Rough figures, taken from calculations and perturbed at random.

The short answer is that the approximate DFT (r2SCAN) binding energy of the complex (N_O[-] + P_Si[-] ⇌ (N_O-P_Si)[2-], energy cost of separating the pair) for a N dopant on an O site complexed with a P dopant on a Si site in HfSiO4 (No. 141) is about 0.34 eV.
[approximate hybrid DFT (HSE06)] The binding energy of the complex (H_i[+] + H_i[+] ⇌ (H_i-H_i)[2+], energy cost of separating the pair) for interstitial H next to interstitial H in wurtzite AlN (P63mc) is about -0.6 eV.
The approximate DFT (r2SCAN) data give the binding energy of the complex (Ba_Hf[2-] + H_i[-] ⇌ (Ba_Hf-H_i)[3-], energy cost of separating the pair) for a Ba dopant on a Hf site complexed with the H interstitial in m-HfO2 as 0.3 eV.
If approximate PBE0 is used for a Mg dopant on a B site complexed with a B vacancy defect in h-BN (remark: Mg_B–v_B(+1) can rearrange into a lower defect; Mg_B–v_B can rearrange into a lower defect; v_B can rearrange into a lower defect), the resulting binding energy of the complex (Mg_B[+] + v_B[0] ⇌ (Mg_B-v_B)[+], energy cost of separating the pair) is 3.26 eV.
With exchange and correlation described by approximate PBE0, the binding energy of the complex (C_O[2-] + H_i[+] ⇌ (C_O-H_i)[-], energy cost of separating the pair) for a C dopant on an O site complexed with the H interstitial in ordered Hf0.5Zr0.5O2 (No. 7, an ordered alloy) is about 1.56 eV.
For a Hf dopant on a Si site complexed with a Hf dopant on a Si site in beta-Si3N4, approximate hybrid DFT (HSE06) gives the binding energy of the complex (E_F at midgap, energy cost of separating the pair) as -0.24 eV.
Approximate DFT (r2SCAN) puts the binding energy of the complex (B_C[-] + B_C[-] ⇌ (B_C-B_C)[2-], energy cost of separating the pair) for a B dopant on a C site complexed with a B dopant on a C site in 3C-SiC (No. 216) at about -0.39 eV.
If approximate DFT (r2SCAN) is used for a Mg dopant on a Hf site complexed with a Nb dopant on a Hf site in m-HfO2 (remark: the host may rearrange around Mg_Hf–Nb_Hf(+1)), the resulting binding energy of the complex (Mg_Hf[0] + Nb_Hf[+] ⇌ (Mg_Hf-Nb_Hf)[+], energy cost of separating the pair) is about -0.1 eV.
[approximate hybrid DFT (HSE06)] The binding energy of the complex (B_Si[-] + F_O[-] ⇌ (B_Si-F_O)[2-], energy cost of separating the pair) for a B dopant on a Si site complexed with a F dopant on an O site in zircon-type HfSiO4 (remark: the host may rearrange around F_O(-1)) is -0.82 eV.
